Task: estimate the ML-r2SCAN+U result for NaMnO2 (space group P21/c).
Answer: estimated E_g 1.9 eV

Q: What does ML-HSEsol give for LiInSn2Se6 (space group #9) (remark: without LO-TO splitting)?
A: The top zone-centre optical mode is 311 1/cm.

Q: What does ML-r²SCAN give for Zr and Pd on each other's sites in Zr3PdN (space group Cmcm) (charge: 0)?
A: The antisite pair formation energy (nearby sites) is 2.9 eV.

Task: estimate the ML-r2SCAN+rVV10 result for Cu6V2SeS7 (space group #160) (at 300 K).
Answer: monoisotopic lattice thermal conductivity 7 W/m·K